formula & symmetry & functional & energy separation to the next conduction band [eV] \\
\hline
HfMnCu6Se4S4 & Cmm2 & ML-r2SCAN & 0.06 \\